Compound  Space group  Method  Result
BeGa₂SiN₄  I-42m  ML-HSE06 with spin-orbit coupling where it matters, over all directions  conduction-band effective mass 0.35 m₀
Th₂₁Zr₂Nb₈Fe₉  R-3m  ML-r2SCAN meta-GGA  plasma frequency 2.32 eV
Sb₄O₇  P-1  ML-HSE06 hybrid DFT  high-frequency dielectric constant 4.62
ordered BaIn₃.₅Al₀.₅  P-4m2  ML-r2SCAN meta-GGA  shear modulus 19.9 GPa